Estimated by a model fitted to DFT

Pd(111)/MgSiN$_{2}$(100) (β-NaFeO2 type); ML-r2SCAN+rVV10 (remark: this method failed its lab check); work of separation 2.3 J/m²
BiOCl(001) (P4/nmm) with a SrZn$_{2}$P$_{2}$(10$\bar{1}$1) (P$\bar{3}$m1) overlayer; ML-r2SCAN+rVV10; work of separation 0.48 J/m²